# Properties predicted by machine learning for known or invented materials

[ML-DFT (r2SCAN)] CoCu7Al6 (R-3m): Drude plasma energy ħΩ_p = 5.30 eV